Machine-learning estimates for materials that may not exist (not simulated directly)

Q: What does ML-r2SCAN shifted to the HSE06 gap give for Tb<sub>3</sub>CeS<sub>6</sub> (P2<sub>1</sub>/m)?
A: The optical birefringence at 589 nm is 0.056.

Q: What does ML-r2SCAN meta-GGA give for NRh<sub>2</sub>Pd (P2<sub>1</sub>/m)?
A: The interband imaginary permittivity ε″ at 1.5 eV is 31.8.

Q: What does ML-r2SCAN meta-GGA give for CuPt<sub>2</sub>Mg<sub>3</sub> (P4/mmm)?
A: The bulk-to-shear modulus ratio is 2.57.

Q: What does ML-r2SCAN meta-GGA give for Nb<sub>4</sub>Na<sub>2</sub>O<sub>11</sub> (Pbcn)?
A: The c-axis hole mass m<sub>h</sub>,c is 6.2 mₑ.